Estimates, from a fitted model

For each compound: ML-estimated bulk modulus [GPa]; ML-estimated atomic volume [Å³ per atom]; ML-estimated Debye characteristic temperature [K]
Rb3Pd2Br9 = 14.1 32.0 130
Ta0.1W0.9B = 358 10.36 560
CaZn2Bi2 = 47.2 27.2 190
Ir0.2Ru0.8 = 321 13.65 500
Ru2PbO6 = 105 13.22 310
LiYCr4O8 = 184 10.40 590
Pr26Cd9Cu8 = 40.8 28.6 170
Si2Se = 37.8 22.2 320